Neural-network predictions for possibly hypothetical materials (not calculations):

ML-r²SCAN gives B<sub>4</sub>BaBi<sub>16</sub>Pt<sub>4</sub>Si<sub>4</sub> in C2/m, monoclinic a predicted E<sub>gap</sub> of 0.0 eV.